Values estimated by a neural network for materials that may not exist (not first-principles results):

## ZrCr2 deposited on β-Ga2O3 (001)
ML-r2SCAN meta-GGA results
interfacial energy σ: -2.1 J/m²

## MoW2Se4O2 (0001) surface [R3m, rhombohedral]
ML-r²SCAN+rVV10 results
valence band maximum below the vacuum level: 5.5 eV